Properties predicted by machine learning for known or invented materials (not simulated directly)

[ML-DFT (r2SCAN)] Sc5Al2Ga2Se(-113) [P-1]: DFT-r2SCAN adsorption energy of atomic hydrogen = -0.96 eV